Sr3Ga2O6 (Cmc21) by ML-hybrid DFT (HSE06) -> estimated E_gap 4.3 eV
Ni-Li compound Ni3Li5 (Cmmm) by ML-DFT (r2SCAN) -> shear modulus 27 GPa
potassium osmium beryllium hydride KOsBeH7 (P4122) by ML-DFT (r2SCAN) -> estimated E_gap 4.3 eV
Sb in Ta at 450 K by ML-DFT (r2SCAN) -> GB segregation free energy -0.7 eV